Surrogate-model predictions

Within ML-estimated r2SCAN+rVV10, a Ca3WO6(10-1)/Ge3N4(10-10) stack is found to have an ideal work of separation of 2.29 J/m2.
Within ML-estimated r2SCAN+rVV10, I4/mcm RbN3(100) on Pnma SrTa2O6(101) is found to have an ideal work of separation of 0.71 J/m2.
an YSi(010)/Pb(100) stack was studied in ML-estimated r2SCAN+rVV10, where its ideal work of separation equals 1.38 J/m2.
Within ML-estimated r2SCAN+rVV10, Nb(110) on ZnTiO3(0001) (ilmenite structure) (remark: this method failed a lab check: a work of adhesion's change between two substrates) is found to have an ideal work of separation of 1.67 J/m2.
Within ML-estimated r2SCAN+rVV10, NiAl(110) on top of β-gallia-structured Al2O3(100) (remark: this method failed a lab check: a work of adhesion's change between two substrates) is found to have an ideal work of separation of 0.55 J/m2.
Fm-3m ScN(100) on R-3m CuInO2(01-12) was studied in ML-estimated r2SCAN+rVV10, where its ideal work of separation equals 1.91 J/m2.
Within ML-estimated r2SCAN+rVV10, Sc(0001) on B-ended TiB2(0001) (aluminium diboride structure) (remark: this method has passed no lab check, and failed one on pairs that react) is found to have an ideal work of separation of 6.08 J/m2.
Fm-3m Rh(111) on P4/mmm CuAu(101) was studied in ML-estimated r2SCAN+rVV10, where its ideal work of separation equals 3.46 J/m2.
Within ML-estimated r2SCAN+rVV10, Im-3m K(110) on Pbcn AlTaO4(010) (remark: this method failed a lab check: work of separation) is found to have an ideal work of separation of 0.7 J/m2.
a Pt2Si(112)/Pd7Se4(010) stack was studied in ML-estimated r2SCAN+rVV10, where its ideal work of separation equals 2.36 J/m2.
Pb(111) on top of TaB(111) was studied in ML-estimated r2SCAN+rVV10 (remark: this method has passed no lab check, and failed one on pairs that react), where its ideal work of separation equals 1.92 J/m2.
Within ML-estimated r2SCAN+rVV10, a TiGa3(101)/Cu2HgSiS4(010) stack (remark: this method failed a lab check: work of separation) is found to have an ideal work of separation of 1.1 J/m2.
Cmce P(010) on I4/mmm Ba2PbO4(001) was studied in ML-estimated r2SCAN+rVV10, where its ideal work of separation equals 0.6 J/m2.
Fm-3m Rh2P(110) on P4/nmm Ta2Se(001) was studied in ML-estimated r2SCAN+rVV10, where its ideal work of separation equals 0.88 J/m2.
Within ML-estimated r2SCAN+rVV10, a SnSe(100) [Pnma]/BiAlO3(11-20) stack is found to have an ideal work of separation of 0.66 J/m2.
an YSi(010)/Ta2Ni(110) stack was studied in ML-estimated r2SCAN+rVV10, where its ideal work of separation equals 3.41 J/m2.